Estimates, from a fitted model

ML-estimated fundamental band gap [eV]:
MgAs4S7: 2.0
CsHoIBr3: 4.3
Ba2Sc0.97La0.03NbO6: 3.8
ScTl0.9Na0.1Se2: 1.1
LiErS2 [R-3m, no. 166]: 3.6
Rb5Bi3Sb2Se10: 0.9
KScTe2 [I-42d, no. 122]: 1.7
Ba2Gd0.99Sn0.01InSe5: 2.2
Mn2PbO6: 1.2
H3VO3Te0.5Re0.5 [P2_1/m, no. 11]: 1.4
BaNdCuSe3: 1.9
Zn3Hg0.96Cd0.04S4: 2.4
AlAs0.62Sb0.38 [F-43m, no. 216]: 1.7
MoSe0.8O1.2: 1.4
Cu3O2Cl2: 2.0
Rb2Ag0.9Cu0.1SbTe4: 0.67